Estimated by a model fitted to DFT

Formula, Symmetry, System, Theory, Remark, Result
silicon, -, beryllium atom at an interstitial site paired with a silicon interstitial, estimated HSE06, -, "complex binding energy, Be_i(0) + Si_i(+2) → Be_i–Si_i(+2) 1.7 eV"
β-Si3N4, P63/m, C_N substitutional defect and Zn occupying one Si site on neighbouring sites, surrogate HSE06, shallow levels aren't counted, position of the +1/0 level above the VBM 1 eV
SiC, F-43m, "Au_Si + V_Si complex carrying total charge +1, 3C", ML-estimated HSE06, -, migration enthalpy 4.72 eV
baddeleyite-type HfO2, -, pair made of a vanadium interstitial defect and C incorporated on the Hf sublattice, ML-HSE06, shallow levels aren't counted, (-1/0) level relative to the valence band maximum 3.79 eV
monoclinic ZrO2, P21/c, Ga on Zr's site next to interstitial O, ML-HSE06, shallow levels aren't counted, ε(-1/-3) referenced to the valence band edge 2.7 eV
α-Al2O3, -, substitutional Sn on the Al sublattice next to W substituting for Al, ML-predicted HSE06, -, binding energy when E_F lies at mid-gap -0.33 eV
wurtzite GaN, -, Sc_Ga-Cl_i pair, ML-HSE06, -, binding energy (positive if they attract) (between neutral defects) 0.56 eV
HfSiO4, I41/amd, "+3 state of interstitial W atoms, zircon-type", surrogate HSE06, -, migration barrier 1.08 eV
cubic Y2O3, -, gallium in place of one oxygen atom next to a scandium atom occupying an yttrium site, ML-predicted HSE06, -, binding energy (positive if they attract) (Ga_O(+3) + Sc_Y(0) → Ga_O–Sc_Y(+3)) 0.91 eV
β-Ga2O3, -, nearest-neighbour configuration of one Ag atom in place of a host Ga atom and the C interstitial, ML-predicted HSE06, -, binding energy (positive if they attract) (Ag_Ga(-2) + C_i(+2) → Ag_Ga–C_i(0)) 2.48 eV
low quartz (SiO2), -, complex of Ca on the Si site and a Li atom at an interstitial site, surrogate HSE06, shallow levels aren't counted, +1/0 level below the conduction band minimum 6.32 eV
wurtzite AlN, -, complex of substitutional As on the N sublattice and a N vacancy, ML-estimated HSE06, -, fixed-charge binding energy (q = +3) 0.44 eV